A fitted model's guesses (not first-principles results)

ML-r²SCAN run on ZrTaGe₃Se (Cmcm) finished: G-modulus = 74 GPa
ML-r²SCAN run on Tl₂Sb₂O(AsO₄)₂ (P2₁/c) finished: G-modulus = 11.2 GPa
ML-r²SCAN run on Th₃PaC₄ (Cm) finished: G-modulus = 61 GPa
ML-r²SCAN run on LiScP2O7 (P21) finished: G-modulus = 40.6 GPa
ML-r²SCAN run on ZrTa5C5 (Cm) finished: G-modulus = 180 GPa
ML-r²SCAN run on MnNi₄Pd (P2/m) finished: G-modulus = 83 GPa
ML-r²SCAN run on PbMg31Ni8O40 (I4/m) finished: G-modulus = 119 GPa
ML-r²SCAN run on SnTaSbO₆ (I-42d) finished: G-modulus = 60 GPa
ML-r²SCAN run on LiAcSbH (P3m1) finished: G-modulus = 36.4 GPa
ML-r²SCAN run on RbLuGeSe4 (P21) finished: G-modulus = 12.7 GPa
ML-r²SCAN run on RhInSb (F-43m) finished: G-modulus = 33.0 GPa
ML-r²SCAN run on Zr₂NiSi₄Y₂ (I4/mmm) finished: G-modulus = 76 GPa
ML-r²SCAN run on Sc₂AgAlS₄ (Cmcm) finished: G-modulus = 30.2 GPa
ML-r²SCAN run on ScSiAl2 (P4/mmm) finished: G-modulus = 64 GPa
ML-r²SCAN+rVV10 run on Ti₃ZrCu₄ (P-43m) finished: G-modulus = 42.4 GPa
ML-r²SCAN run on K8Pb2O7(O2) (P1) finished: G-modulus = 13.3 GPa